Estimates, from a fitted model

# ML-estimated mean atomic volume [Å³/atom]; ML-estimated bulk modulus [gigapascals]; ML-estimated formation enthalpy [eV/atom]; ML-estimated Young's modulus [GPa]
Br2C2O2Tc, 22, 10.1, -0.61, 17.4
Al0.03FeGe0.97Hf, 15.4, 163, -0.60, 212
In0.8Sb0.2Au, 21, 80, -0.17, 55
Cs2H4I5NO3Ru, 26, 12.2, -0.91, 14.6
ClCs6Tb21Te34, 37, 28.7, -1.63, 41.9
F7Rb3Zn, 17.4, 33.3, -2.47, 34.7
OS6Si2Sr2Zn, 22, 55, -1.74, 64
Al2CNiTi3, 13.5, 164, -0.69, 259
Ga2B7C2H9, 10.9, 17.5, -0.12, 25.6
MgSn4, 26, 45.6, -0.12, 49.8
K0.7Tl0.3V2I3O13, 15.3, 34.1, -1.20, 48.8
Cl9Rb3Y2, 31, 17.4, -2.53, 23.5
CuO6PbSe2, 15.0, 36.8, -1.02, 47.2
B2K2NaNdO6, 13.9, 66, -2.76, 73
NaNiO3, 11.3, 62, -1.07, 84
Cl10Ge6O7, 23, 12.5, -1.43, 20.3
V2Hg1.92Pd0.08O7, 14.1, 72, -1.69, 63
BaNi2As2H4O10, 10.9, 65, -1.57, 93
LiBr6B6Se4O8, 20, 15.7, -1.44, 22.7
monoclinic Br7Ge2Tl3 [P21/c], 33, 15.2, -0.77, 18.8